β-Al1.5In0.5O3/β-AlIn0.5Ga0.5O3 on β-Al0.5Ga1.5O3(001) by an ML model of a dielectric-dependent hybrid with spin–orbit coupling (remark: this method failed a lab check) -> conduction band discontinuity ΔE_c (positive if higher in β-AlIn₀.₅Ga₀.₅O₃) -0.71 eV
SrHf₀.₇₅Sn₀.₂₅O₃/LaScO₃ interface, strained to SrHfO₃ (001) by an ML model of a dielectric-dependent hybrid with spin–orbit coupling (remark: this method failed a lab check) -> conduction band discontinuity ΔE_c (positive if higher in LaScO₃) 0.08 eV
YInO₃/BaZrO₃ interface, strained to LaGa₀.₅Sc₀.₅O₃ (001) by an ML model of a dielectric-dependent hybrid with spin–orbit coupling (remark: this method failed a lab check) -> conduction band discontinuity ΔE_c (positive if higher in BaZrO₃) -0.20 eV
β-(Al₀.₁₂₅Ga₀.₈₇₅)₂O₃/β-(In₀.₂₅Ga₀.₇₅)₂O₃ interface, strained to β-Ga₂O₃ (010) by an ML model of a dielectric-dependent hybrid with spin–orbit coupling (remark: this method failed a lab check) -> conduction band discontinuity ΔE_c (positive if higher in β-In₀.₅Ga₁.₅O₃) -0.75 eV
BaHf₀.₂₅Ti₀.₇₅O₃/BaHf₀.₇₅Sn₀.₂₅O₃ interface, strained to PbZr₀.₂₅Sn₀.₇₅O₃ (001) by an ML model of a dielectric-dependent hybrid with spin–orbit coupling (remark: this method failed a lab check) -> conduction band discontinuity ΔE_c (positive if higher in BaHf₀.₇₅Sn₀.₂₅O₃) 2.37 eV
β-(In₀.₂₅Ga₀.₇₅)₂O₃/β-(Al₀.₂₅Ga₀.₇₅)₂O₃ interface, strained to β-Al₀.₂₅Ga₁.₇₅O₃ (001) by an ML model of a dielectric-dependent hybrid with spin–orbit coupling (remark: this method failed a lab check) -> conduction band discontinuity ΔE_c (positive if higher in β-Al₀.₅Ga₁.₅O₃) 0.75 eV
β-(Al₀.₆₂₅Ga₀.₃₇₅)₂O₃/β-(Al₀.₃₇₅Ga₀.₆₂₅)₂O₃ interface, strained to β-Ga₂O₃ (001) by an ML model of a dielectric-dependent hybrid with spin–orbit coupling (remark: this method failed a lab check) -> conduction band discontinuity ΔE_c (positive if higher in β-Al₀.₇₅Ga₁.₂₅O₃) -0.47 eV
β-AlIn₀.₂₅Ga₀.₇₅O₃/β-(In₀.₂₅Ga₀.₇₅)₂O₃ interface, strained to β-Ga₂O₃ (−201) by an ML model of a dielectric-dependent hybrid with spin–orbit coupling (remark: this method failed a lab check) -> conduction band discontinuity ΔE_c (positive if higher in β-In₀.₅Ga₁.₅O₃) -0.79 eV
Sr₀.₅Ca₀.₅Zr₀.₇₅Sn₀.₂₅O₃/LaScO₃ interface, strained to SrHf₀.₇₅Ti₀.₂₅O₃ (001) by an ML model of a dielectric-dependent hybrid with spin–orbit coupling (remark: this method failed a lab check) -> conduction band discontinuity ΔE_c (positive if higher in LaScO₃) 0.46 eV
β-(Al₀.₇₅Ga₀.₂₅)₂O₃/β-Al₁.₂₅In₀.₂₅Ga₀.₅O₃ interface, strained to β-Al₀.₂₅Ga₁.₇₅O₃ (010) by an ML model of a dielectric-dependent hybrid with spin–orbit coupling (remark: this method failed a lab check) -> conduction band discontinuity ΔE_c (positive if higher in β-Al₁.₂₅In₀.₂₅Ga₀.₅O₃) -0.77 eV
β-AlGaO₃/β-(Al₀.₃₇₅Ga₀.₆₂₅)₂O₃ interface, strained to β-InGaO₃ (−201) by an ML model of a dielectric-dependent hybrid with spin–orbit coupling (remark: this method failed a lab check) -> conduction band discontinuity ΔE_c (positive if higher in β-Al₀.₇₅Ga₁.₂₅O₃) -0.22 eV
BiAl₀.₂₅Lu₀.₇₅O₃/CaSnO₃ interface, strained to AgTaO₃ (001) by an ML model of a dielectric-dependent hybrid with spin–orbit coupling (remark: this method failed a lab check) -> conduction band discontinuity ΔE_c (positive if higher in CaSnO₃) -0.35 eV